Estimates for ideal, clean interfaces

Within ML-predicted r2SCAN+rVV10, SrTe(100) with a MnPt(101) overlayer (remark: this method failed a lab check: work of separation) is found to have a work per unit area to separate the interface into two free surfaces of 1.12 J m⁻². Within ML-predicted r2SCAN+rVV10, YbPd(110) with a ThRh3(100) overlayer is found to have a work per unit area to separate the interface into two free surfaces of 3.43 J m⁻². P63/mmc ZrNi3(0001) on P63/mmc Nb4AlC3(0001) was studied in ML-predicted r2SCAN+rVV10, where its work per unit area to separate the interface into two free surfaces equals 4.52 J m⁻². P42/mnm V8N(100) on F-43m InP(100) was studied in ML-predicted r2SCAN+rVV10 (remark: this method failed a lab check: work of separation), where its work per unit area to separate the interface into two free surfaces equals 3.49 J m⁻². Within ML-predicted r2SCAN+rVV10, Fm-3m LaMg3(100) on Cmcm Gd3NbO7(010) (remark: this method failed a lab check: work of separation) is found to have a work per unit area to separate the interface into two free surfaces of 1.46 J m⁻². Within ML-predicted r2SCAN+rVV10, Ni2In3(01-11) with a K(111) overlayer is found to have a work per unit area to separate the interface into two free surfaces of 0.96 J m⁻². Nb3Te4(10-10) with a Sr(0001) overlayer was studied in ML-predicted r2SCAN+rVV10, where its work per unit area to separate the interface into two free surfaces equals 1.25 J m⁻². Within ML-predicted r2SCAN+rVV10, Fm-3m CoSi2(111) on P-6m2 WC(10-10) is found to have a work per unit area to separate the interface into two free surfaces of 3.43 J m⁻². Within ML-predicted r2SCAN+rVV10, Pm-3m LuMg(100) on I41/a CaZnF4(001) (remark: this method failed a lab check: work of separation) is found to have a work per unit area to separate the interface into two free surfaces of 2.58 J m⁻². Within ML-predicted r2SCAN+rVV10, V(100) with a Ni(111) overlayer is found to have a work per unit area to separate the interface into two free surfaces of 4.77 J m⁻². AgBr(110) with a Ca3WO6(10-1) overlayer was studied in ML-predicted r2SCAN+rVV10, where its work per unit area to separate the interface into two free surfaces equals 0.95 J m⁻². Within ML-predicted r2SCAN+rVV10, Pnma Cr3C2(100) on P213 PdGa(100) is found to have a work per unit area to separate the interface into two free surfaces of 3.11 J m⁻².